Compound, Functional, Interfacial energy [J/m2]
VRh3 on c-BN(110), ML-r2SCAN meta-GGA, 3.77
Y3Si5 on AlP(110), ML-r2SCAN meta-GGA, 0.24
Mg3La/germanium(111) contact, ML-r2SCAN meta-GGA, -0.80
Ti3Cu4/germanium(111) contact, ML-r2SCAN meta-GGA, -0.37